compound & method & remark & electron barrier [eV] \\
\hline
cubic HfMo$_{2}$ (111) contact to trigonal SrZn$_{2}$As$_{2}$ (0001) & ML-r2SCAN+rVV10 with HSE06 band edges & this method failed a lab check & 0.47 \\
P63/mcm Sc5Ge3(10-10) on Fd-3m ZnRh2O4(111) & ML-r2SCAN+rVV10 with HSE06 band edges & this method failed a lab check & 0.69 \\
cubic PaAs (100) contact to tetragonal ZnF$_{2}$ (110) & ML-r2SCAN+rVV10 with HSE06 band edges & this method failed a lab check & 0.57 \\
Fm-3m Al(111) on Cmc21 Mg2PN3(100) & ML-r2SCAN+rVV10 with HSE06 band edges & this method failed a lab check & 2.50 \\